Surrogate-model predictions

{"compound": "alpha-alumina", "space_group": "R-3c", "system": "Fe at the Al position next to Si at the Al position", "method": "surrogate HSE06", "remark": "shallow levels aren't counted", "ε(+3/+2) − Ev [eV]": 0.06}
{"compound": "monoclinic hafnium oxide", "system": "N at the O position next to Sc at the Hf position", "method": "surrogate HSE06", "remark": "shallow levels aren't counted", "ε(+1/−2) − Ev [eV]": 2.12}
{"compound": "silicon", "system": "substitutional Ag atom next to a substitutional B atom", "method": "surrogate HSE06", "remark": "shallow levels aren't counted", "ε(0/−1) − Ev [eV]": 0.54}
{"compound": "hexagonal boron nitride", "system": "La at the B position next to Ta at the B position", "method": "ML-HSE06", "remark": "shallow levels aren't counted", "ε(−1/−2) − Ev [eV]": 5.19}
{"compound": "4H-silicon carbide", "system": "Ga at the Si position next to a Ni interstitial defect", "method": "ML-estimated HSE06", "remark": "shallow levels aren't counted", "ε(+1/0) − Ev [eV]": 0.54}
{"compound": "MgO", "space_group": "Fm-3m", "system": "Hf on Mg's site next to interstitial Li", "method": "estimated HSE06", "remark": "shallow levels aren't counted", "ε(+2/+1) − Ev [eV]": 5.14}
{"compound": "aluminum nitride", "system": "Ag at the Al position next to Te at the N position", "method": "ML-HSE06", "remark": "shallow levels aren't counted", "ε(+1/0) − Ev [eV]": 1.68}
{"compound": "ordered Hf0.5Zr0.5O2", "space_group": "Pc", "system": "Ta at the Zr position next to a vacant Hf site, compositionally ordered alloy", "method": "estimated HSE06", "remark": "shallow levels aren't counted", "ε(0/−1) − Ev [eV]": 1.74}
{"compound": "A-lanthanum oxide", "system": "As at the O position next to a Co interstitial defect", "method": "ML-predicted HSE06", "remark": "shallow levels aren't counted", "ε(+1/0) − Ev [eV]": 2.74}
{"compound": "disilicon dinitride oxide", "space_group": "Cmc21", "system": "C at the N position next to Cu at the Si position", "method": "estimated HSE06", "remark": "shallow levels aren't counted", "ε(0/−1) − Ev [eV]": 1.58}
{"compound": "monoclinic zirconia", "system": "Ag at the Zr position next to a Cu interstitial defect", "method": "ML-estimated HSE06", "remark": "shallow levels aren't counted", "ε(+2/+1) − Ev [eV]": 0.67}
{"compound": "beta-silicon nitride", "space_group": "P63/m", "system": "nitrogen–silicon divacancy", "method": "ML-estimated HSE06", "remark": "shallow levels aren't counted", "ε(+1/0) − Ev [eV]": 0.93}